# Surrogate-model predictions for known or invented materials (not calculations)

When P63/mcm Y5Si3(10-10) on Fd-3m LaRu2(110) is calculated with ML-r²SCAN+rVV10 (remark: this method failed a lab check), the work of separation is 3.54 J/m².

When LiGa2VN4 [Pmn2_1, orthorhombic] is calculated with ML-DFT-r2SCAN, the formation energy is -0.79 eV/atom.

We ran ML-r²SCAN+rVV10 on K8Ca2Cd3Sn6I30 [Pmc2_1, orthorhombic] (remark: without LO-TO splitting) and found that its highest zone-center phonon is 184 cm-1.

We ran ML-r²SCAN+rVV10 on CsBr (110) on a LiRhO2 (10-14) substrate (remark: this method failed a lab check) and found that its work of separation is 0.45 J/m².

We ran ML-r²SCAN+rVV10 on the Mg–Hg antisite pair in Mg3HgS4 [P-43m, cubic] (charge: 0) and found that its energy to exchange two nearby atoms is -0.04 eV.

We ran ML-DFT-r2SCAN on AgNdAl4Se8 [C2, monoclinic] and found that its shear modulus is 21.0 GPa.

When β-Al1.5In0.25Ga0.25O3/β-Ga1.25Al0.75O3, pseudomorphic on β-Al1.5Ga0.5O3(−201) is calculated with an ML model of a dielectric-dependent hybrid + spin-orbit coupling (remark: this method failed a lab check), the electron barrier from the first layer into the second is -0.35 eV.

We ran ML-r²SCAN+rVV10 on the (001) face of KLiMnSe2 [I-4m2, tetragonal] and found that its ionization potential is 2.75 eV.